{"formula": "tetragonal IrMoV2", "sg": "P4/mmm, No. 123", "xc": "ML-r2SCAN, quasi-harmonic to first order", "mean linear thermal expansion at 300 K by r2SCAN [10⁻⁶/K]": 6.9}
{"formula": "rhombohedral B5BeSc3", "sg": "R32, No. 155", "xc": "ML-r2SCAN+rVV10", "mean linear thermal expansion at 300 K [ppm/K]": 6.8}
{"formula": "monoclinic Bi2Ga4Hg3S8Zn2", "sg": "C2, No. 5", "xc": "ML-r2SCAN+rVV10, quasi-harmonic to first order", "mean linear thermal expansion at 300 K by r2SCAN [10⁻⁶/K]": 7.2}
{"formula": "orthorhombic Ge2Ni3Si", "sg": "Pmmn, No. 59", "xc": "ML-r2SCAN, quasi-harmonic to first order", "mean linear thermal expansion at 300 K by r2SCAN [10⁻⁶/K]": 11.5}
{"formula": "WAg4Sn2", "sg": "P42/mnm", "xc": "ML-r2SCAN, quasi-harmonic to first order", "mean linear thermal expansion at 300 K by r2SCAN [10⁻⁶/K]": 16.6}
{"formula": "tetragonal AgCdLiS4Si", "sg": "I-4, No. 82", "xc": "ML-DFT-r2SCAN", "mean linear thermal expansion at 300 K [ppm/K]": 8.2}
{"formula": "cubic Al4BaSm", "sg": "F-43m, No. 216", "xc": "ML-r2SCAN, quasi-harmonic to first order", "mean linear thermal expansion at 300 K by r2SCAN [10⁻⁶/K]": 14.2}
{"formula": "cubic Al2Pt6Sc3", "sg": "Im-3m, No. 229", "xc": "ML-r2SCAN, quasi-harmonic to first order", "mean linear thermal expansion at 300 K by r2SCAN [10⁻⁶/K]": 9.9}